Values estimated by a neural network for materials that may not exist (not first-principles results)

[ML-DFT-r2SCAN] Au3Cd5 [I4/mcm]: spectral width of the hyperbolic regime = 0.000 eV
[ML-DFT-r2SCAN] AlMoGa intermetallic [Imma]: spectral width of the hyperbolic regime = 0.000 eV
[ML-r2SCAN+U] CaPtO4 (calcium platinum oxide) [Cmmm]: spectral width of the hyperbolic regime = 0.011 eV
[ML-DFT-r2SCAN] Al13Fe5Ag2Pt12 intermetallic [R3m]: spectral width of the hyperbolic regime = 0.000 eV
[ML-DFT-r2SCAN] Nb4ZnN3 (niobium zinc nitride) [Ima2]: spectral width of the hyperbolic regime = 0.000 eV
[ML-DFT-r2SCAN] CrRu6Ga5 [Cmmm]: spectral width of the hyperbolic regime = 0.000 eV
[ML-DFT-r2SCAN] Nb4Zn2S (niobium zinc sulfide) [C2/m]: spectral width of the hyperbolic regime = 0.000 eV
[ML-DFT-r2SCAN] Ta11Nb14Al6Pt3 intermetallic [P4/mmm]: spectral width of the hyperbolic regime = 0.000 eV